Estimated by a model fitted to DFT

Crystal  Symmetry  System  Method  Migration barrier [eV]
Ge  Fd-3m  Si migration by the interstitial mechanism, diamond-cubic, charge -2  ML-predicted hybrid DFT (HSE06)  0.77